Sr2RuN3 [C2/c] by ML-DFT (r2SCAN) → SOC-corrected cohesive energy 4.7 eV atom⁻¹
ZnIr3W2 [P4/mmm] by ML-DFT (r2SCAN) → SOC-corrected cohesive energy 6.3 eV atom⁻¹
Ru2PtBa6O12Cl2 [P-3m1] by ML-DFT (r2SCAN) → SOC-corrected cohesive energy 5.2 eV atom⁻¹
ordered TaRu2Sn0.5Ge0.5 [I4_1/amd] by ML-DFT (r2SCAN) → SOC-corrected cohesive energy 6.2 eV atom⁻¹
Ta13V3 [Amm2] by ML-DFT (r2SCAN) → SOC-corrected cohesive energy 7.0 eV atom⁻¹
CaCdGe [P-62m] by ML-DFT (r2SCAN) → SOC-corrected cohesive energy 2.8 eV atom⁻¹
PaPtKS3 [Cmcm] by ML-r²SCAN+rVV10 → SOC-corrected cohesive energy 5.2 eV atom⁻¹
Au2AgNiBa8 [P2/m] by ML-DFT (r2SCAN) → SOC-corrected cohesive energy 2.8 eV atom⁻¹
LaAlIrO6 [R-3m] by ML-DFT (r2SCAN) → SOC-corrected cohesive energy 5.8 eV atom⁻¹
RhCaSi3 [I4mm] by ML-DFT (r2SCAN) → SOC-corrected cohesive energy 4.9 eV atom⁻¹
Bi6La5Zn [C2/m] by ML-r²SCAN+rVV10 → SOC-corrected cohesive energy 3.9 eV atom⁻¹
GaCr14Nb6Mn [P4/mmm] by ML-DFT (r2SCAN) → SOC-corrected cohesive energy 4.1 eV atom⁻¹
AuMgYGeSi2 [Fmmm] by ML-DFT (r2SCAN) → SOC-corrected cohesive energy 4.2 eV atom⁻¹
AuRhRa2N [P4/mmm] by ML-DFT (r2SCAN) → SOC-corrected cohesive energy 4.0 eV atom⁻¹
ZnLa3F [C2/m] by ML-DFT (r2SCAN) → SOC-corrected cohesive energy 4.2 eV atom⁻¹
Ti5Ta6ZrHfN13 [Amm2] by ML-DFT (r2SCAN) → SOC-corrected cohesive energy 7.1 eV atom⁻¹
Sr4RbP2As [P4/mmm] by ML-r²SCAN+rVV10 → SOC-corrected cohesive energy 3.4 eV atom⁻¹
Na3K2I5 [R-3m] by ML-r²SCAN+rVV10 → SOC-corrected cohesive energy 2.6 eV atom⁻¹
AuPd5Y2 [Pbam] by ML-DFT (r2SCAN) → SOC-corrected cohesive energy 5.0 eV atom⁻¹
Ca4SbTe2 [Cmcm] by ML-r²SCAN+rVV10 → SOC-corrected cohesive energy 3.8 eV atom⁻¹
Pt3Rh5 [Cmmm] by ML-DFT (r2SCAN) → SOC-corrected cohesive energy 5.2 eV atom⁻¹
NiZrBi2 [Cmce] by ML-r²SCAN+rVV10 → SOC-corrected cohesive energy 4.0 eV atom⁻¹
Sc2ZnCuIr [Pm] by ML-DFT (r2SCAN) → SOC-corrected cohesive energy 4.5 eV atom⁻¹
Ir3Rh2La8 [C2/m] by ML-DFT (r2SCAN) → SOC-corrected cohesive energy 5.3 eV atom⁻¹
Ca7AuO16 [P1] by ML-DFT (r2SCAN) → SOC-corrected cohesive energy 4.5 eV atom⁻¹
Pt13Cu3FeAl2Mn [P1] by ML-DFT (r2SCAN) → SOC-corrected cohesive energy 5.1 eV atom⁻¹
HfRh4In2Sn [P4/mmm] by ML-DFT (r2SCAN) → SOC-corrected cohesive energy 5.0 eV atom⁻¹
tantalum nickel sulfide [Cmcm] by ML-r²SCAN+rVV10 → SOC-corrected cohesive energy 5.5 eV atom⁻¹
Al4Pd3Pt [Pm] by ML-DFT (r2SCAN) → SOC-corrected cohesive energy 4.9 eV atom⁻¹
SmCa2SbS5 [Cmc2_1] by ML-DFT (r2SCAN) → SOC-corrected cohesive energy 4.6 eV atom⁻¹
Ti5Na2B12 [R-3m] by ML-DFT (r2SCAN) → SOC-corrected cohesive energy 6.0 eV atom⁻¹
BiLa3O4Br4 [R3m] by ML-DFT (r2SCAN) → SOC-corrected cohesive energy 5.2 eV atom⁻¹